According to ML-r²SCAN+rVV10, La₄N₂Te₃ [C2/m, No. 12] has a hole mass of 0.76 m_0.
At the ML-r²SCAN+rVV10 level, NaLi₃Al₁₆In₄Se₃₂ [P-1, No. 2] shows a hole mass of 3.7 m_0.
At the ML-r²SCAN+rVV10 level, C9H9Br3O6KS2V [P-1] shows a hole mass of 7.2 m_0.
At the ML-r²SCAN+rVV10 level, SiNF [Cmc21] shows a hole mass of 1.72 m_0.
According to ML-r²SCAN+U, FrFeMo2O8 [P-3m1] has a hole mass of 5.1 m_0.
At the ML-r²SCAN+U level, CaMn₃(CO₃)₄ [P2/c, No. 13] shows a hole mass of 9.0 m_0.
According to ML-r²SCAN+rVV10, C₅H₆AgBrN₂O₄ [P-1, No. 2] has a hole mass of 7.6 m_0.
At the ML-r²SCAN+U+rVV10 level, Rb₂TlMn₂Cl₇ [I4/mmm, No. 139] shows a hole mass of 7.2 m_0.